Machine-learning estimates, not calculations

I on the O site paired with a O vacancy in charge state +1 in monoclinic HfO2 was studied in ML-r2SCAN, where its kinetic barrier to long-range diffusion equals 3.2 eV.